# Predictions of a model fitted to DFT for materials that may not exist (not first-principles results)

La (001) on CaO (110)
functional: ML-r²SCAN+rVV10 with HSE06 band edges
Schottky barrier height for electrons: 1.1 eV

CuZn (110) on Li₂O (111)
functional: ML-r²SCAN+rVV10 with HSE06 band edges
Schottky barrier height for electrons: 5.2 eV

Mo(110) on MgSiN2(010) (β-NaFeO2 structure)
functional: ML-r²SCAN+rVV10 with HSE06 band edges
Schottky barrier height for electrons: 2.6 eV

Pd (111) on KBr (110)
functional: ML-r²SCAN+rVV10 with HSE06 band edges
Schottky barrier height for electrons: 2.5 eV

Zn(0001) on LaOCl(001) (matlockite structure)
functional: ML-r²SCAN+rVV10 with HSE06 band edges
Schottky barrier height for electrons: 1.7 eV

Bi (0001) on Ta₃N₅ (011)
functional: ML-r²SCAN+rVV10 with HSE06 band edges
Schottky barrier height for electrons: 0.0 eV

Pd (001) on SnO (001)
functional: ML-r²SCAN+rVV10 with HSE06 band edges
Schottky barrier height for electrons: 0.0 eV

Ti (0001) on ZnF₂ (110)
functional: ML-r²SCAN+rVV10 with HSE06 band edges
Schottky barrier height for electrons: 1.1 eV

Na (110) on Ta₂O₅ (111)
functional: ML-r²SCAN+rVV10 with HSE06 band edges
Schottky barrier height for electrons: 0.4 eV

Ni (001) on Sr₂TiO₄ (001)
functional: ML-r²SCAN+rVV10 with HSE06 band edges
Schottky barrier height for electrons: 0.6 eV

Au (111) on K-terminated KMgF₃ (001)
functional: ML-r²SCAN+rVV10 with HSE06 band edges
Schottky barrier height for electrons: 6.1 eV

Sn (100) on Y₂SiO₅ (−111)
functional: ML-r²SCAN+rVV10 with HSE06 band edges
Schottky barrier height for electrons: 2.9 eV

Cu (111) on La₂O₃ (0001)
functional: ML-r²SCAN+rVV10 with HSE06 band edges
Schottky barrier height for electrons: 2.3 eV

Sn(100) on C(001) (diamond structure)
functional: ML-r²SCAN+rVV10 with HSE06 band edges
Schottky barrier height for electrons: 4.4 eV

Co (0001) on corundum-type In₂O₃ (01−12)
functional: ML-r²SCAN+rVV10 with HSE06 band edges
Schottky barrier height for electrons: -0.3 eV

Au (111) on Li₃PO₄ (110)
functional: ML-r²SCAN+rVV10 with HSE06 band edges
Schottky barrier height for electrons: 5.4 eV